Machine-learning estimates, not calculations

According to estimated HSE06, the Sn_Hf-Mn_i pair in monoclinic HfO2 has a binding energy in the neutral charge state of 0.28 eV.

According to ML-estimated HSE06, Si-site vanadium neighboring Si-site Be in 4H-silicon carbide [P63mc] has a binding energy (positive if they attract) (between neutral defects) of 1.45 eV.